Approximate values from a learned model for real and hypothetical materials (not calculations):

Compound	Method	Remark	Electron barrier from the first layer into the second [eV]
YIn0.75Al0.25O3–LaIn0.5Ga0.5O3 heterointerface grown on K0.5Ag0.5NbO3(001)	an ML model of a dielectric-dependent hybrid + SOC	this method failed a lab check	0.01
β-Ga1.75Al0.25O3–β-Ga1.5In0.5O3 heterointerface grown on β-Al1.25Ga0.75O3(010)	an ML model of a dielectric-dependent hybrid + SOC	this method failed a lab check	-0.87
NaSbO3/La0.5Y0.5Al0.75Sc0.25O3 on NaTaO3(001)	an ML model of a dielectric-dependent hybrid + SOC	this method failed a lab check	3.91
Ba0.5Pb0.5Sn0.75Ti0.25O3–PbTiO3 heterointerface grown on AgNbO3(001)	an ML model of a dielectric-dependent hybrid + SOC	this method failed a lab check	-0.85
Pb0.5Sr0.5HfO3–CaSn0.5Hf0.5O3 heterointerface grown on KTa0.5Sb0.5O3(001)	an ML model of a dielectric-dependent hybrid + SOC	this method failed a lab check	1.36
Ba0.5Ca0.5Hf0.25Ti0.75O3–Na0.5K0.5NbO3 heterointerface grown on BaTi0.5Ge0.5O3(001)	an ML model of a dielectric-dependent hybrid + SOC	this method failed a lab check	-0.54
BaSnO3/KTa0.5Nb0.5O3 on SrZr0.5Sn0.5O3(001)	an ML model of a dielectric-dependent hybrid + SOC	this method failed a lab check	0.31
YScO3–SrHfO3 heterointerface grown on LaAl0.75Ga0.25O3(001)	an ML model of a dielectric-dependent hybrid + SOC	this method failed a lab check	-0.99
PbHfO3–Sr0.5Ca0.5Sn0.25Ti0.75O3 heterointerface grown on Ba0.5Pb0.5HfO3(001)	an ML model of a dielectric-dependent hybrid + SOC	this method failed a lab check	-0.63
K0.5Na0.5Ta0.75Nb0.25O3–PbHfO3 heterointerface grown on LaGaO3(001)	an ML model of a dielectric-dependent hybrid + SOC	this method failed a lab check	0.49
β-AlGa0.75In0.25O3–β-In0.5Al0.5GaO3 heterointerface grown on β-Al0.25In1.75O3(001)	an ML model of a dielectric-dependent hybrid + SOC	this method failed a lab check	-0.39
Ba0.5Pb0.5Hf0.75Ti0.25O3/NaSbO3 on NaNbO3(001)	an ML model of a dielectric-dependent hybrid + SOC	this method failed a lab check	-1.60
BaTi0.5Zr0.5O3–Sr0.5Ba0.5HfO3 heterointerface grown on KNbO3(001)	an ML model of a dielectric-dependent hybrid + SOC	this method failed a lab check	1.49
Pb0.5Ba0.5HfO3–Ba0.5Ca0.5Zr0.25Hf0.75O3 heterointerface grown on PbSnO3(001)	an ML model of a dielectric-dependent hybrid + SOC	this method failed a lab check	0.81
PbZrO3/Ba0.5Pb0.5Zr0.75Ti0.25O3 on Ba0.5Sr0.5Sn0.25Ge0.75O3(001)	an ML model of a dielectric-dependent hybrid + SOC	this method failed a lab check	-0.01
β-Ga1.5In0.5O3–β-In0.25Al0.75GaO3 heterointerface grown on β-Al0.5In0.25Ga1.25O3(010)	an ML model of a dielectric-dependent hybrid + SOC	this method failed a lab check	0.99
β-In0.25Ga1.75O3/β-AlGaO3 on β-Al0.75Ga1.25O3(001)	an ML model of a dielectric-dependent hybrid + SOC	this method failed a lab check	1.18
Pb0.5Ca0.5HfO3–PbSnO3 heterointerface grown on BaZrO3(001)	an ML model of a dielectric-dependent hybrid + SOC	this method failed a lab check	-1.94
Na0.5K0.5NbO3–Na0.5K0.5SbO3 heterointerface grown on SrTiO3(001)	an ML model of a dielectric-dependent hybrid + SOC	this method failed a lab check	-1.20
NaSb0.75Ta0.25O3–Bi0.5Y0.5ScO3 heterointerface grown on SrTiO3(001)	an ML model of a dielectric-dependent hybrid + SOC	this method failed a lab check	1.57
SrHfO3–KTaO3 heterointerface grown on GdScO3(001)	an ML model of a dielectric-dependent hybrid + SOC	this method failed a lab check	-2.37
KNb0.5Ta0.5O3–AgNbO3 heterointerface grown on CaZrO3(001)	an ML model of a dielectric-dependent hybrid + SOC	this method failed a lab check	-0.29
BaSnO3–Pb0.5Sr0.5HfO3 heterointerface grown on BaTiO3(001)	an ML model of a dielectric-dependent hybrid + SOC	this method failed a lab check	1.90
β-Al0.25In0.25Ga1.5O3–β-Al0.75In0.5Ga0.75O3 heterointerface grown on β-Al1.5Ga0.5O3(−201)	an ML model of a dielectric-dependent hybrid + SOC	this method failed a lab check	0.03
β-AlGaO3–β-Ga0.5Al1.5O3 heterointerface grown on β-Al1.25Ga0.75O3(−201)	an ML model of a dielectric-dependent hybrid + SOC	this method failed a lab check	0.41
β-Al0.75In0.5Ga0.75O3–β-AlGa0.75In0.25O3 heterointerface grown on β-Ga2O3(010)	an ML model of a dielectric-dependent hybrid + SOC	this method failed a lab check	0.67
PbTiO3–Pb0.5Ca0.5SnO3 heterointerface grown on SrZr0.5Ti0.5O3(001)	an ML model of a dielectric-dependent hybrid + SOC	this method failed a lab check	0.64
YScO3–LaSc0.75Ga0.25O3 heterointerface grown on PbZr0.25Hf0.75O3(001)	an ML model of a dielectric-dependent hybrid + SOC	this method failed a lab check	-0.05
LaSc0.25Ga0.75O3–YScO3 heterointerface grown on SrTiO3(001)	an ML model of a dielectric-dependent hybrid + SOC	this method failed a lab check	0.33
Ag0.5K0.5NbO3–Ba0.5Pb0.5Sn0.25Ti0.75O3 heterointerface grown on NdYO3(001)	an ML model of a dielectric-dependent hybrid + SOC	this method failed a lab check	0.28
β-Ga0.75Al1.25O3–β-Ga1.25Al0.75O3 heterointerface grown on β-Ga2O3(−201)	an ML model of a dielectric-dependent hybrid + SOC	this method failed a lab check	-0.45
PbTiO3–LaIn0.25Al0.75O3 heterointerface grown on KTaO3(001)	an ML model of a dielectric-dependent hybrid + SOC	this method failed a lab check	2.69